BeMg$_2$Se$_3$ in Cc, neutral Se vacancy defect (Vac$_{Se}$), Se-rich | ML-HSE06 | formation enthalpy: 4.39 eV